A fitted model's guesses for possibly hypothetical materials (not calculations).

YZrN2I [P3c1] / ML-HSE06 / predicted min. direct gap: 2.6 eV
Sc7Bi2Se2 [Imm2] / ML-r2SCAN / energy width ΔE of the hyperbolic window: 0.00 eV
Y3Rh3In2Sn [Amm2] / ML-r2SCAN / ρ_0λ along the best axis: 13 ×10⁻¹⁶ Ω m²
MgLa2Fe2O7 [P-4], T = 300 K / ML-r²SCAN+U / lattice thermal diffusivity (D_lat): 1.6 mm²/s
La4As2Te3 [C2/m], T = 300 K / ML-r²SCAN+rVV10 / lattice thermal conductivity κ_L: 4 W m-1 K-1
CaAlS3 [Cc] / ML-r²SCAN and HSE06 / energy-harvesting figure of merit FOM_max: 2.1 GPa
Al2Pd2Nb3 [C2/m] / ML-r2SCAN / ħω_p,min: 3.0 eV
SrNaAs [P63/mmc], (10-11) surface / ML-r2SCAN / predicted energy gap at the surface: 0.9 eV
CrAu5Co2 [I4/mmm] / ML-r2SCAN / minimum unscreened ħω_p over polarizations: 4.1 eV
ZnIn3N4 [P-43m] / ML-r2SCAN / Debye temperature θ_D: 347 K
CuTi2S4 [C2/m] / ML-r2SCAN / ρ_0λ along the best axis: 18 ×10⁻¹⁶ Ω m²
BiTaO4(010) [Pnna]/AlF3(01-12) [R-3c] / ML-r²SCAN+rVV10 / shortest interfacial contact distance: 2.7 Å